Output of a DFT surrogate:

In0.625Al0.375As/AlAs0.125Sb0.875 on In0.875Al0.125As(001) was studied in ML-HSE06+SOC (remark: this method failed a lab check), where its conduction band offset of the second layer with respect to the first layer equals 0.83 eV. the junction between In₀.₁₈₇₅Al₀.₈₁₂₅P and In₀.₃₁₂₅Al₀.₆₈₇₅As (substrate: Al₀.₅Ga₀.₅P(001)) was studied in ML-HSE06+SOC (remark: this method failed a lab check), where its conduction band offset of the second layer with respect to the first layer equals 0.04 eV. the junction between InP and In₀.₈₇₅Al₀.₁₂₅As₀.₆₈₇₅P₀.₃₁₂₅ (substrate: GaAs₀.₁₂₅Sb₀.₈₇₅(001)) was studied in ML-HSE06+SOC (remark: this method failed a lab check), where its conduction band offset of the second layer with respect to the first layer equals -0.16 eV. Within ML-HSE06+SOC, the junction between In₀.₀₆₂₅Al₀.₉₃₇₅As₀.₄₃₇₅P₀.₅₆₂₅ and Zn₀.₂₅Cd₀.₇₅S (substrate: In₀.₂₅Al₀.₇₅As(001)) (remark: this method failed a lab check) is found to have a conduction band offset of the second layer with respect to the first layer of -0.43 eV. Within ML-HSE06+SOC, the junction between MgSe₀.₆₂₅Te₀.₃₇₅ and In₀.₁₂₅Al₀.₇₅Ga₀.₁₂₅As₀.₀₆₂₅P₀.₀₆₂₅Sb₀.₈₇₅ (substrate: Zn₀.₁₂₅Cd₀.₈₇₅Se(001)) (remark: this method failed a lab check) is found to have a conduction band offset of the second layer with respect to the first layer of 0.08 eV. Within ML-HSE06+SOC, the junction between GaAs and CdS₀.₈₇₅Te₀.₁₂₅ (substrate: GaSb(110)) (remark: this method failed a lab check) is found to have a conduction band offset of the second layer with respect to the first layer of 0.31 eV. Within ML-HSE06+SOC, the junction between In₀.₁₈₇₅Ga₀.₈₁₂₅Sb and In₀.₉₃₇₅Ga₀.₀₆₂₅P (substrate: Zn₀.₀₆₂₅Cd₀.₉₃₇₅Se(110)) (remark: this method failed a lab check) is found to have a conduction band offset of the second layer with respect to the first layer of -0.60 eV. Within ML-HSE06+SOC, the junction between In₀.₇₅Ga₀.₂₅As₀.₅₆₂₅P₀.₄₃₇₅ and In₀.₆₂₅Ga₀.₃₇₅As₀.₉₃₇₅Sb₀.₀₆₂₅ (substrate: GaSb(001)) (remark: this method failed a lab check) is found to have a conduction band offset of the second layer with respect to the first layer of -0.18 eV. the junction between In₀.₃₁₂₅Al₀.₆₈₇₅As₀.₀₆₂₅P₀.₉₃₇₅ and GaSb (substrate: GaAs(001)) was studied in ML-HSE06+SOC (remark: this method failed a lab check), where its conduction band offset of the second layer with respect to the first layer equals 0.17 eV. Within ML-HSE06+SOC, the junction between In₀.₃₁₂₅Ga₀.₆₈₇₅As₀.₈₁₂₅Sb₀.₁₈₇₅ and GaP₀.₅₆₂₅Sb₀.₄₃₇₅ (substrate: GaAs(001)) (remark: this method failed a lab check) is found to have a conduction band offset of the second layer with respect to the first layer of 0.59 eV. Within ML-HSE06+SOC, the junction between Al₀.₆₈₇₅Ga₀.₃₁₂₅As and In₀.₆₈₇₅Al₀.₀₆₂₅Ga₀.₂₅As₀.₃₇₅P₀.₆₂₅ (substrate: GaAs(001)) (remark: this method failed a lab check) is found to have a conduction band offset of the second layer with respect to the first layer of -0.44 eV. the junction between In₀.₃₇₅Ga₀.₆₂₅As₀.₈₁₂₅Sb₀.₁₈₇₅ and InP (substrate: InP(001)) was studied in ML-HSE06+SOC (remark: this method failed a lab check), where its conduction band offset of the second layer with respect to the first layer equals 0.24 eV. Within ML-HSE06+SOC, the junction between GaAs₀.₃₇₅Sb₀.₆₂₅ and MgS₀.₃₇₅Se₀.₃₁₂₅Te₀.₃₁₂₅ (substrate: InP(001)) (remark: this method failed a lab check) is found to have a conduction band offset of the second layer with respect to the first layer of 0.52 eV. the junction between Si₀.₂₁₈₇₅Ge₀.₇₁₈₇₅Sn₀.₀₆₂₅ and Ge₀.₉₆₈₇₅Sn₀.₀₃₁₂₅ (substrate: Si(001)) was studied in ML-HSE06+SOC (remark: this method failed a lab check), where its conduction band offset of the second layer with respect to the first layer equals 0.10 eV. InAs0.625P0.375/Al0.75Ga0.25As0.3125Sb0.6875 on GaSb(001) was studied in ML-HSE06+SOC (remark: this method failed a lab check), where its conduction band offset of the second layer with respect to the first layer equals 1.06 eV. the junction between In₀.₅Ga₀.₅As and Cd₀.₈₁₂₅Mg₀.₁₈₇₅Se (substrate: InP(001)) was studied in ML-HSE06+SOC (remark: this method failed a lab check), where its conduction band offset of the second layer with respect to the first layer equals 0.14 eV. Within ML-HSE06+SOC, the junction between Al₀.₉₃₇₅Ga₀.₀₆₂₅As₀.₃₁₂₅P₀.₆₈₇₅ and In₀.₁₈₇₅Al₀.₃₁₂₅Ga₀.₅P (substrate: GaAs(001)) (remark: this method failed a lab check) is found to have a conduction band offset of the second layer with respect to the first layer of 0.24 eV. the junction between GaSb and In₀.₉₃₇₅Al₀.₀₆₂₅As₀.₆₈₇₅P₀.₃₁₂₅ (substrate: InAs(001)) was studied in ML-HSE06+SOC (remark: this method failed a lab check), where its conduction band offset of the second layer with respect to the first layer equals -0.69 eV. the junction between Si₀.₂₅Ge₀.₇₅ and In₀.₁₂₅Al₀.₈₁₂₅Ga₀.₀₆₂₅As (substrate: InP(001)) was studied in ML-HSE06+SOC (remark: this method failed a lab check), where its conduction band offset of the second layer with respect to the first layer equals 0.45 eV. Within ML-HSE06+SOC, the junction between InAs₀.₃₁₂₅P₀.₆₈₇₅ and Al₀.₃₇₅Ga₀.₆₂₅As₀.₁₂₅Sb₀.₈₇₅ (substrate: In₀.₁₂₅Al₀.₈₇₅Sb(001)) (remark: this method failed a lab check) is found to have a conduction band offset of the second layer with respect to the first layer of 0.72 eV. Si0.5625Ge0.4375/Si0.875Ge0.09375Sn0.03125 on Si(110) was studied in ML-HSE06+SOC (remark: this method failed a lab check), where its conduction band offset of the second layer with respect to the first layer equals -0.12 eV. the junction between Al₀.₁₂₅Ga₀.₈₇₅As and Al₀.₅Ga₀.₅As (substrate: InP(001)) was studied in ML-HSE06+SOC (remark: this method failed a lab check), where its conduction band offset of the second layer with respect to the first layer equals 0.39 eV. Within ML-HSE06+SOC, the junction between In₀.₆₈₇₅Al₀.₃₁₂₅As and ZnSe₀.₁₈₇₅Te₀.₈₁₂₅ (substrate: GaSb(001)) (remark: this method failed a lab check) is found to have a conduction band offset of the second layer with respect to the first layer of 0.91 eV. the junction between Hg₀.₁₈₇₅Cd₀.₈₁₂₅Se₀.₈₇₅Te₀.₁₂₅ and In₀.₁₈₇₅Al₀.₈₁₂₅As₀.₃₇₅Sb₀.₆₂₅ (substrate: In₀.₂₅Al₀.₇₅Sb(001)) was studied in ML-HSE06+SOC (remark: this method failed a lab check), where its conduction band offset of the second layer with respect to the first layer equals 1.12 eV.